Compound & Method & Remark & Result \\
\hline
Pd(111) in contact with rock salt-type TiC(001) & ML-r²SCAN+rVV10 & this method failed a lab check & interfacial work of separation 3.2 J/m^2 \\
a-Al$_{2}$O$_{3}$/Zr interface & ML-DFT-r2SCAN & a learned potential made the glass & unrelaxed work of separation 3.5 J/m^2 \\